Calculated results with some random noise added

Q: What does approximate DFT-HSE06 give for Ni interstitial migration in tetragonal SrTiO<sub>3</sub> (q=+2) (remark: At the highest saddle the closed shell isn't the lowest electronic state; If the spin changes on the way, to 2 unpaired electrons, the barrier in r2SCAN could be as low as 1.77 eV; If the spin changes on the way, to 2 unpaired electrons, the barrier in HSE06 could be as low as 1.78 eV)?
A: The migration energy (E<sub>m</sub>) for three-dimensional transport is 2.88 eV.

Task: estimate the approximate DFT-HSE06 result for As on N's site next to Zn on Ga's site in wurtzite GaN [P63mc] (remark: As_N–Zn_Ga can rearrange into a lower defect).
Answer: (0/−1) defect level below the bottom of the conduction band 1.7 eV

Task: estimate the approximate DFT-HSE06 result for La on Al's site next to Y on Al's site in α-Al2O3 [R-3c].
Answer: E<sub>bind</sub> for La<sub>Al</sub>[+1] + Y<sub>Al</sub>[0] → (La<sub>Al</sub>-Y<sub>Al</sub>)[+1] (energy cost of separating the pair) 0.43 eV

Task: estimate the approximate DFT-HSE06 result for Al on Si's site next to Be on Si's site in 4H-SiC [P63mc].
Answer: (0/−1) defect level above the top of the valence band -0.22 eV

Task: estimate the approximate DFT-HSE06 result for the Va<sub>Hf</sub>–Va<sub>O</sub> center in monoclinic HfZrO<sub>4</sub> [Pc, No. 7] (atomically ordered alloy) (remark: the host may rearrange around v_Hf–v_O(0)).
Answer: (0/−2) defect level above the top of the valence band 1.48 eV

Q: What does approximate DFT-r2SCAN give for vacancy-assisted diffusion of substitutional Fe on Ga sites in zinc-blende GaSb (q=-3, unpaired electrons: 5)?
A: The migration energy (E<sub>m</sub>) for three-dimensional transport is 2.03 eV.

Task: estimate the approximate DFT-HSE06 result for Mg on Si's site next to Si on N's site in beta-Si3N4 [P63/m].
Answer: (+3/+1) defect level above the top of the valence band 1.64 eV

Task: estimate the approximate DFT-HSE06 result for a Ga<sub>Sn</sub> center in alpha-SnO [P4/nmm, No. 129].
Answer: (+1/0) defect level above the top of the valence band 0.18 eV

Q: What does approximate DFT-HSE06 give for the Ba<sub>Hf</sub>–Ca<sub>Hf</sub> center in monoclinic HfO<sub>2</sub> [P2<sub>1</sub>/c, No. 14] (remark: the host may rearrange around Ba_Hf–Ca_Hf(+1); a lower state of Ba_Hf–Ca_Hf(+1) may be missing; the host may rearrange around Ba_Hf–Ca_Hf(0))?
A: The (+1/0) defect level above the top of the valence band is 1.07 eV.

Task: estimate the approximate DFT-HSE06 result for the C<sub>N</sub>–N<sub>O</sub> center in orthorhombic Si<sub>2</sub>N<sub>2</sub>O [Cmc2<sub>1</sub>, No. 36].
Answer: (−1/−2) defect level above the top of the valence band 3.27 eV

Q: What does approximate DFT-HSE06 give for the Ca<sub>Zr</sub>–Mg<sub>Zr</sub> center in baddeleyite (ZrO<sub>2</sub>) (remark: the host may rearrange around Ca_Zr–Mg_Zr(0); the host may rearrange around Ca_Zr–Mg_Zr(-1))?
A: The (0/−1) defect level above the top of the valence band is 1.09 eV.

Task: estimate the approximate DFT-HSE06 result for the N<sub>O</sub>–N<sub>O</sub> center in alpha-quartz SiO<sub>2</sub> (remark: the host may rearrange around N_O–N_O(+2)).
Answer: (+2/+1) defect level above the top of the valence band 0.7 eV